Surrogate-model predictions

## R3̄ La₄Ti₃O₁₂(011̄2)/Fdd2 PdF₄(010)
estimated r2SCAN+rVV10 results
work of separation per unit area: 1.79 J/m²

## Pnma IrSi(011)/Fd3̄m LuRh₂(100)
estimated r2SCAN+rVV10 results
work of separation per unit area: 3.68 J/m²

## 4H SiC(10-10) on Pmn21 Cu2HgSiS4(110)
estimated r2SCAN+rVV10 results
work of separation per unit area: 1.81 J/m²

## P4/mmm Sr₂Nb₅O₉(001)/Fm3̄m MgO(100)
estimated r2SCAN+rVV10 results
remark: this method failed a lab check: work of separation
work of separation per unit area: 1.86 J/m²